A machine-learned model estimated all of the following values to approximate the stated functional; they are not calculations or measurements. Some random noise has been added.

The ML-estimated HSE06 pair stabilization energy (energy saved by combining two neutral defects into a neutral complex) for a vacant lattice site with the W interstitial as its nearest neighbour in silicon is 2.83 eV.
With exchange and correlation described by ML-estimated HSE06, the neutral-pair binding energy for S at an interstitial site as a nearest neighbour of the Li interstitial in germanium is 0.7 eV.
For Mg substituting for Si at the interface between TaN and Si(111) (remark: an idealized interface), the segregation energy (minimum dopant energy over interface sites minus its energy within the semiconductor) at the ML-estimated r2SCAN level of theory is about -4.20 eV.
The ML-estimated r2SCAN prediction for the segregation energy (negative when the best interface site is more stable than a site inside the semiconductor) of the Cr_i defect at the interface of Si(001) with an overlayer of WGe2 (remark: an idealized interface) is -2.2 eV.
According to ML-estimated r2SCAN, the dopant segregation energy for interstitial Al in the interfacial region of Os/Si(111) (remark: an idealized interface) equals -3.1 eV.
For a substitutional Se atom placed at the TiCu2Al-on-Si(110) interface (remark: an idealized interface), the ML-estimated r2SCAN segregation energy (negative when the best interface site is more stable than a site inside the semiconductor) is about -2.2 eV.
If ML-estimated r2SCAN is used for the Nb3Ge (A15)/SiGe(110) heterointerface hosting interstitial Li (remark: an idealized interface), the resulting segregation energy (dopant energy at the best interface site minus that inside the semiconductor) is -0.73 eV.
The ML-estimated r2SCAN result for the relaxed work of adhesion of Cd(0001) on scheelite-type BaWO4(001) with Al at 0.73 monolayer coverage where the two meet (remark: not checked against measurements) is 0.58 J/m2.
The short answer is that the ML-estimated HSE06 pair stabilization energy (energy saved by combining two neutral defects into a neutral complex) for one F atom in an interstitial position directly beside the V_S defect in bulk 2H-MoS2 is 4.11 eV.
For the work of adhesion (energy per area to part the interface into relaxed surfaces, leaving the impurity where the energy is lower) of a film of Os(0001) on B-ended aluminium diboride-type NbB2(0001) with H at a dose of 1.2e15 cm^-2 at the interface (remark: not checked against measurements), ML-estimated r2SCAN yields about 0.9 J/m².
ML-estimated HSE06 puts the complex binding energy (sum of the two neutral formation energies minus that of the neutral pair) for Na at an interstitial site in the first coordination shell of a vacancy on the Ge sublattice in GeO2 (P3121) at about 5.07 eV.
The value we adopt for the ML-estimated HSE06 association energy (energy released on pairing, with all species neutral) of the 1NN complex of the Mn-on-Si substitution with substitutional Fe on the Si site in SiGe (F-43m) is about 0.3 eV.
Here the relaxed separation work for the interface between Pt(111) and rutile-type SnO2(110) containing F at 1/3 monolayer coverage (remark: this method failed a lab check: a work of adhesion's change between two substrates) is given by ML-estimated r2SCAN+rVV10 as 2.1 J/m2.
The ML-estimated r2SCAN+rVV10 result for the relaxed separation work (lower of the values for leaving the impurity on the film or on the substrate) of an interface holding O at a dose of 5.0e14 cm^-2 between Cd(0001) and B-ended Ta2B(001) (CuAl2 structure) (remark: this method has passed no lab check, and failed one on pairs that react) is 1.1 J/m2.
Our ML-estimated HSE06 estimate of the neutral complex binding energy for a vacant In site as a nearest neighbour of substitutional As on the Ga site in InGaZnO4 (P2/m) is 3.8 eV.
For the binding energy (cost of moving the two defects far apart, all species neutral) for H at a site normally held by P adjacent to S substituting for P in zinc-blende InP, the ML-estimated HSE06 value is about 1.4 eV.
The ML-estimated r2SCAN number for the best-site segregation energy of an interstitial O atom at an interface site in the ZrGe/Ge(111) stack (remark: an idealized interface) is -1.3 eV.
